Approximate values from a learned model for materials that may not exist (not first-principles results):

Calculations on NaAgO (I4/mmm) with ML-r²SCAN yield a reflectance R (hν < E$_g$) of 0.12.
Calculations on TlCrBr$_3$ (P$\bar{1}$) with ML-r²SCAN+U+rVV10 yield an elastic constant C$_{13}$ of 15 GPa.